Estimated by a model fitted to DFT

The $\mathrm{S_{Si}}$–$\mathrm{Co_{i}}$ center in Si was studied in ML-hybrid DFT (HSE06) (remark: shallow levels aren't counted), where its donor level (0/+) above E$_v$ equals 1.01 eV. Within surrogate hybrid DFT (HSE06), the $\mathrm{Ba_{Ga}}$–$\mathrm{O_{i}}$ center in gallium nitride GaN (remark: shallow levels aren't counted) is found to have a double donor level (+/2+) above E$_v$ of 0.03 eV. Li on Hf's site next to Si on O's site in monoclinic HfO2 in P21/c was studied in estimated hybrid DFT (HSE06), where its binding energy of the complex (> 0 is attractive) for $\mathrm{Li_{Hf}}^{3-}$ + $\mathrm{Si_{O}}^{2-}$ -> ($\mathrm{Li_{Hf}}$-$\mathrm{Si_{O}}$)$^{5-}$ equals -0.86 eV. Within estimated hybrid DFT (HSE06), the $\mathrm{S_{O}}$–$\mathrm{Ni_{i}}$ center in zircon-type HfSiO$_4$ (remark: shallow levels aren't counted) is found to have a donor level (0/+) above E$_v$ of 3.58 eV. The $\mathrm{C_{In}}$–$\mathrm{Li_{i}}$ center in indium phosphide InP was studied in estimated hybrid DFT (HSE06), where its binding energy of the complex (> 0 is attractive) for $\mathrm{C_{In}}^{+}$ + $\mathrm{Li_{i}}^{+}$ -> ($\mathrm{C_{In}}$-$\mathrm{Li_{i}}$)$^{2+}$ equals -0.07 eV. S on O's site next to interstitial Cu in hexagonal La2O3 in P-3m1 was studied in ML-hybrid DFT (HSE06) (remark: shallow levels aren't counted), where its transition level (7+/8+) above E$_v$ equals 0.63 eV. Within ML-hybrid DFT (HSE06), In on Al's site next to interstitial C in wurtzite AlN in P63mc is found to have a binding energy of the complex (> 0 is attractive) for E$_F$ at midgap of 0.11 eV. Within ML-hybrid DFT (HSE06), the $\mathrm{Ag_{Si}}$–$\mathrm{Sc_{Si}}$ center in 4H-SiC is found to have a binding energy of the complex (> 0 is attractive) for $\mathrm{Ag_{Si}}^{0}$ + $\mathrm{Sc_{Si}}^{0}$ -> ($\mathrm{Ag_{Si}}$-$\mathrm{Sc_{Si}}$)$^{0}$ of 0.3 eV. Within surrogate DFT (r2SCAN), migration of the tin interstitial in cadmium telluride CdTe (q = +1) is found to have a migration barrier of 0.77 eV. Within ML-predicted hybrid DFT (HSE06), the $\mathrm{S_{O}}$–$\mathrm{Ti_{Zn}}$ center in zinc oxide ZnO is found to have a binding energy of the complex (> 0 is attractive) for $\mathrm{S_{O}}^{0}$ + $\mathrm{Ti_{Zn}}^{2+}$ -> ($\mathrm{S_{O}}$-$\mathrm{Ti_{Zn}}$)$^{2+}$ of -0.16 eV. Within ML-estimated hybrid DFT (HSE06), Fe on Ga's site next to Nb on Ga's site in beta-Ga2O3 in C2/m is found to have a binding energy of the complex (> 0 is attractive) for $\mathrm{Fe_{Ga}}^{-}$ + $\mathrm{Nb_{Ga}}^{0}$ -> ($\mathrm{Fe_{Ga}}$-$\mathrm{Nb_{Ga}}$)$^{-}$ of 0.16 eV. Within surrogate hybrid DFT (HSE06), the $\mathrm{S_{Ge}}$–$\mathrm{K_{i}}$ center in Ge is found to have a binding energy of the complex (> 0 is attractive) for E$_F$ at the VBM of -0.06 eV.